# Surrogate-model predictions for materials that may not exist

Hg0.5625Mg0.4375S0.75Te0.25/MgSe0.8125S0.1875 heterojunction grown on InP(001) by ML-HSE06 with spin–orbit coupling (remark: this method failed a lab check) -> CBO (MgS0.1875Se0.8125 relative to Hg0.5625Mg0.4375S0.75Te0.25) 1.41 eV
Al0.8125Ga0.1875As0.4375P0.5625/GaP0.6875Sb0.3125 on Ge(110) by ML-HSE06 with spin–orbit coupling (remark: this method failed a lab check) -> CBO (GaP0.6875Sb0.3125 relative to Al0.8125Ga0.1875As0.4375P0.5625) 0.29 eV
Ga0.4375In0.5625As/In0.375Ga0.625As0.8125Sb0.1875 heterojunction grown on InAs(001) by ML-HSE06 with spin–orbit coupling (remark: this method failed a lab check) -> CBO (In0.375Ga0.625As0.8125Sb0.1875 relative to In0.5625Ga0.4375As) 0.07 eV
Al0.375Ga0.625P/Hg0.1875Zn0.8125S on In0.125Ga0.875P(110) by ML-HSE06 with spin–orbit coupling (remark: this method failed a lab check) -> CBO (Hg0.1875Zn0.8125S relative to Al0.375Ga0.625P) -0.39 eV
AlSb0.375P0.625/GaP0.375As0.625 heterojunction grown on Al0.8125Ga0.1875As(001) by ML-HSE06 with spin–orbit coupling (remark: this method failed a lab check) -> CBO (GaAs0.625P0.375 relative to AlP0.625Sb0.375) 0.22 eV
Al0.5625In0.4375As/GaSb0.875As0.125 heterojunction grown on InAs(001) by ML-HSE06 with spin–orbit coupling (remark: this method failed a lab check) -> CBO (GaAs0.125Sb0.875 relative to In0.4375Al0.5625As) 0.10 eV
In0.625Al0.375As0.75Sb0.25/In0.25Al0.75As0.75Sb0.25 heterojunction grown on GaSb(001) by ML-HSE06 with spin–orbit coupling (remark: this method failed a lab check) -> CBO (In0.25Al0.75As0.75Sb0.25 relative to In0.625Al0.375As0.75Sb0.25) 0.46 eV
Sn0.125Ge0.875/Hg0.0625Zn0.9375Se0.875Te0.125 heterojunction grown on InP(001) by ML-HSE06 with spin–orbit coupling (remark: this method failed a lab check) -> CBO (Hg0.0625Zn0.9375Se0.875Te0.125 relative to Ge0.875Sn0.125) 0.39 eV